# Values estimated by a neural network (not calculations)

Calculations on BaAl2Pt2 (space group P4/mbm) with ML-DFT (r2SCAN) yield a plasma energy of 4.4 eV.
Calculations on Si4Ni2IrPt5Rh4 (space group P4/mmm) with ML-DFT (r2SCAN) yield a plasma energy of 3.4 eV.
Calculations on NbMnFe2 (space group #216) with ML-DFT (r2SCAN) yield a plasma energy of 3.8 eV.
Calculations on FeGe53 (space group #216) with ML-r2SCAN, from the Fermi surface yield a mean free-carrier plasma frequency ω_pl of 1.2 eV.
Calculations on Ti3Mn4Ge4 (space group #21) with ML-DFT (r2SCAN) yield a plasma energy of 2.0 eV.
Calculations on Rh3Al4 (space group #166) with ML-DFT (r2SCAN) yield a plasma energy of 5.3 eV.
Calculations on Ti5Ni4Ru (space group #123) with ML-DFT (r2SCAN) yield a plasma energy of 4.0 eV.
With ML-DFT (r2SCAN), we obtain for V10Zn5Pd13 (space group #65) a plasma energy of 2.3 eV.
With ML-DFT (r2SCAN), we obtain for Hf2Zr31Si21C2 (space group #139) a plasma energy of 2.2 eV.
Calculations on AuGaSb (space group #216) with ML-DFT (r2SCAN) yield a plasma energy of 7.1 eV.
With ML-DFT (r2SCAN), we obtain for MnCu5Au6 (space group P2/m) a plasma energy of 6.4 eV.
With ML-DFT (r2SCAN), we obtain for CaTi2P2Ir5Pt2 (space group #65) a plasma energy of 3.3 eV.